Crystal, Symmetry, Functional, Remark, Result
monoclinic TlGeBrF2, P21/m, ML-DFT-HSE06, -, predicted band gap 3.84 eV
Al0.5Sn0.5O1.27N0.32/GaN interface, -, ML-r2SCAN with hybrid band edges, a learned potential made the glass; this method failed a lab check, electron barrier -0.13 eV
YSi2N3, Pba2, ML-DFT-r2SCAN, -, static dielectric constant 14.4
trigonal cadmium palladium chloride CdPdCl6, P-31c, ML-r2SCAN+rVV10, -, formation energy -0.91 eV/atom